crystal  functional  remark  interfacial work of separation [J/m^2]
Ba2ZrS4(110) on Ca(100)  ML-r2SCAN+rVV10  this method failed a lab check  1.3
BaAgP(10-12) on LaOS(201)  ML-r2SCAN+rVV10  this method failed a lab check  1.1
P-3m1 Ag2BaS2(0001) on Pnma TiSi(210)  ML-r2SCAN+rVV10  this method failed a lab check  1.2
CaO2H2(0001) on BaWO4(001)  ML-r2SCAN+rVV10  this method failed a lab check  0.6
C2/c LiTa3O8(010) on P-3m1 MgBr2(0001)  ML-r2SCAN+rVV10  this method failed a lab check  0.2
Ba3MgNb2O9(10-12) on SrHCl(001)  ML-r2SCAN+rVV10  this method failed a lab check  0.7
SrBi2Ta2O9(110) on InTe(111)  ML-r2SCAN+rVV10  this method failed a lab check  0.7
AlInN2(010) [wurtzite (10-10)] on SnO2(100)  ML-r2SCAN+rVV10  this method failed a lab check  1.4
tetragonal YSi2(001) on tetragonal ThO2(112)  ML-r2SCAN+rVV10  this method failed a lab check  1.0
t-HfO2(100) on LaScO3(001)  ML-r2SCAN+rVV10  this method failed a lab check  2.4
P4/nmm SnO(001) on P3221 SiO2(10-10)  ML-r2SCAN+rVV10  this method failed a lab check  1.2
NiAl(110) on Xe(100)  ML-r2SCAN+rVV10  this method failed a lab check  0.2
SrNbO3(100) on Al6Ge5(10-11)  ML-r2SCAN+rVV10  this method failed a lab check  1.9
In(001) on NaMgF3(010)  ML-r2SCAN+rVV10  this method failed a lab check  0.3
Fe(100) on BAs(100)  ML-r2SCAN+rVV10  this method failed a lab check  2.9
R-3m RbSmSe2(10-14) on Pnma LaCrO3(001)  ML-r2SCAN+rVV10  this method failed a lab check  0.9
PrScO3(100) on InS(010)  ML-r2SCAN+rVV10  this method failed a lab check  1.3
R3c BiFeO3(11-20) on F-43m CdS(110), fit 2  ML-r2SCAN+rVV10  this method failed a lab check  1.0
Pnma BaI2(101) on Fm-3m CdF2(110)  ML-r2SCAN+rVV10  this method failed a lab check  0.6
P-31c Ti6O(10-10) on C2/c Nb2O5(100)  ML-r2SCAN+rVV10  this method failed a lab check  4.3
F-43m GaSb(110) on I-42d CdSiAs2(101)  ML-r2SCAN+rVV10  this method failed a lab check  0.6
monoclinic MoO2(10-1) on SnNb2O6(100)  ML-r2SCAN+rVV10  this method failed a lab check  0.5
NbRh3(100) on Ba2ZrS4(001)  ML-r2SCAN+rVV10  this method failed a lab check  1.8
YbSi2(10-11) on trigonal La2O3(0001)  ML-r2SCAN+rVV10  this method failed a lab check  1.1